Surrogate-model predictions

monoclinic HfO2 [P21/c], Nb-on-Hf substitution directly beside one F atom in an interstitial position by ML-predicted HSE06 -> energy gain upon Nb_Hf(+1) + F_i(0) → Nb_Hf–F_i(+1) -0.02 eV